Values estimated by a neural network for real and hypothetical materials

| Formula | Symmetry | Case | Functional | Remark | E(-/0) - E_VBM [eV] |
|---|---|---|---|---|---|
| tetragonal SnO₂ | No. 128 | Sn vacancy | ML-r²SCAN with HSE06 band edges | further charges may be stable | 1.94 |
| orthorhombic Sn₃GeO₈ | No. 71 | Al substitutional on Sn | ML-r²SCAN with HSE06 band edges | further charges may be stable | 0.98 |
| monoclinic ScYO₂Te | No. 11 | Zr substitutional on Y | ML-DD-RSH-CAM | further charges may be stable | 2.55 |
| Nd7YSn4S16 | P4/nmm | S vacancy | ML-r²SCAN with HSE06 band edges | further charges may be stable; 4f levels left out | 1.00 |
| tetragonal BeCdTe₂ | No. 122 | In substitutional on Cd | ML-HSE06 | further charges may be stable | 1.96 |
| tetragonal BiAl₂Sb | No. 122 | vanadium substitutional on Bi | ML-r²SCAN+rVV10 with HSE06 band edges | further charges may be stable | 0.32 |
| orthorhombic Ag₂GeO₃ | No. 36 | Zr substitutional on Ge | ML-HSE06 | further charges may be stable | 1.62 |
| RbCu2VSeS3 | Ama2 | interstitial Cu | ML-HSE06 | further charges may be stable | 1.95 |
| Ca4SiN4 | P21/c | Al on Si's site | ML-HSE06 | further charges may be stable | 0.64 |
| monoclinic Hg₃BeS₄ | No. 6 | C substitutional on S | ML-HSE06 | further charges may be stable | 0.88 |
| Li2Al3AsS4 | I-4m2 | Al on As's site | ML-r²SCAN+rVV10 with HSE06 band edges | further charges may be stable | 2.04 |
| tetragonal NaLaOSe | No. 129 | Na vacancy | ML-HSE06 | further charges may be stable | 0.32 |